Approximate values: calculated results with some random noise added.

We report the approximate HSE06+SOC segregation energy from the bulk for the B-on-Si defect in atomic layer 4 (site 1, next to 4 Si atoms) of the Si/amorphous Ti0.50Si0.50 junction, wide sample 1 as about -0.94 eV.
Result for tetragonal TaO2(110) on top of monoclinic Pb2O3(10-2) (remark: this method failed a lab check: a barrier's change between two metals on one substrate), approximate r2SCAN+rVV10 with HSE06 band edges level, hole barrier: about 0.78 eV.
Result for Ga for Si in plane 2 (site 1, with 3 Ge and 1 Si as neighbours) at a contact of amorphous Ti0.50(Si,Ge)0.50 on Si0.5Ge0.5, sample 4, approximate HSE06+SOC level, shift of the electron barrier: 0.00 eV.
Evaluating the binding energy (positive if they attract) (O_As(+1) + v_Ga(-3) → O_As–v_Ga(-2)) for O on As's site next to a vacancy of Ga in zinc-blende GaAs (F-43m) (remark: v_Ga can rearrange into a lower defect) with approximate r2SCAN meta-GGA gives about 1.97 eV.
Here the metastable transition level below conduction band (-1/-2) for a magnesium atom occupying an aluminum lattice site adjacent to a hydrogen interstitial defect in rhombohedral lanthanum aluminate (R-3c, no. 167) is given by approximate HSE06 hybrid DFT as about 1.95 eV.
The transition level below conduction band (+2/+1) obtained with approximate HSE06 hybrid DFT for a carbon atom occupying a nitrogen lattice site adjacent to a nitrogen vacancy in h-boron nitride (P6_3/mmc, no. 194) (remark: C_N–v_N(+2) has rearranged away from the named sites) is about 5.60 eV.
The short answer is that the approximate HSE06 hybrid DFT binding energy (positive if they attract) (between neutral defects) for a calcium atom occupying an aluminum lattice site adjacent to a sulfur atom occupying a nitrogen lattice site in aluminum nitride is about 4.80 eV.
For a system consisting of cubic ZnFe2O4(100)/cubic InAs(100), the approximate r2SCAN+rVV10 with HSE06 band edges valence offset (film less substrate) is -1.35 eV.
Based on approximate HSE06 hybrid DFT, the transition level below conduction band (+3/+1) for a carbon atom occupying an oxygen lattice site adjacent to a hydrogen interstitial defect in monoclinic zirconia is estimated at 2.09 eV.
